Estimates from a network trained on simulations (not first-principles results)

According to ML-r2SCAN with spin–orbit coupling, RbNaMgF4 (space group P21/m) has a magnitude of the conduction-band spin splitting of 0 meV.

According to ML-r2SCAN, RhPdAl (space group P-31m) has a lowest plasmon energy of 18 eV.

According to ML-r2SCAN, CaHf2Zr2Nb (space group P4/mmm) has an A^U of 0.5.

According to ML-r2SCAN, Y5FeNi (space group Cc) has an absolute value of the spin polarization at EF of 0 %.

According to ML-r2SCAN, LaSnAl (space group Pnma) has an elastic stiffness constant C12 of 41 GPa.

At the ML-r2SCAN level, Zn2NiS4 (space group Imma) shows a charge-current spin polarization Pj of 77 %.

At the ML-r2SCAN+rVV10 with HSE06 band edges level, TiO2 (112) (I41/amd) contacted by trigonal HfTe2 (0001) (remark: this method failed a lab check) shows a p-type Schottky barrier of 3.2 eV.

At the ML-r2SCAN level, FeNbGe2Sb2 (space group P4mm) shows a Fermi-level DOS including spin-orbit effects of 0.31 per eV per atom.

At the ML-r2SCAN level, Cs3Mo3PdN3O18 (space group C2/c) shows a hydrostatic pressure coefficient of the energy gap of -11 meV/GPa.

According to ML-r2SCAN, Ti3Fe4Si (space group Im-3m) has a product of resistivity and mean free path of 59 ×10⁻¹⁶ Ω m².

At the ML-r2SCAN level, amorphous W0.57Zn0.27Al0.16 (remark: a learned potential made the glass) shows an average atomic coordination of 12.

At the ML-r2SCAN+U+rVV10 level, SrCo2Mn4O12 (space group P1) shows a minimum lattice thermal conductivity κ_min of 1.4 W m-1 K-1.

According to ML-r2SCAN, NaErW2O8 (space group P2/c) has an infrared intensity IIR of the strongest IR-active phonon of 1748 km/mol.

At the ML-r2SCAN level, Sr2RhCu3Ge4 (space group P-4m2) shows a L* value of 81.

According to ML-r2SCAN, NaPr(SeO4)2 (space group P-1) has an elastic stiffness constant C33 of 82 GPa.

According to ML-r2SCAN+rVV10, K2CaSnO4 (space group I-42m) has an energy offset between the first and second valence bands of 0.01 eV.

At the ML-r2SCAN level, LiLaF4 (space group I41/a) shows a phonon cut-off frequency ν_max of 547 cm⁻¹.

According to ML-PBEsol+U, on the structure from r2SCAN+U, of the electrons alone, at long wavelengths, Ag5Mn3Sb2O10 (space group P1) has a birefringence Δn of 0.10.

According to ML-r2SCAN, Mg4VCo5 (space group P4/mmm) has a reflectivity for light of wavelength 650 nm of 57 %.

At the ML-r2SCAN level, W3Cu4 (space group I4/mmm) shows a volume scaling exponent of the magnetic moment of 3.2.

According to ML-r2SCAN, Sc2VRu5Si2 (space group P4/mbm) has a real part of the dielectric function at 633 nm of 15.

At the ML-r2SCAN+U level, Ba4CaZn2Cr3O14 (space group P1) shows a phonon contribution to the static permittivity of 17.

According to ML-r2SCAN+rVV10, a tetragonal NbAs (001)/rhombohedral B13C2 (01-12) junction, coincidence cell 3 has a d_min (film–substrate) of 2.1 Å.

At the ML-r2SCAN level, ZnRuIrGa (space group F-43m) shows a compressional wave velocity of 5.2 km s⁻¹.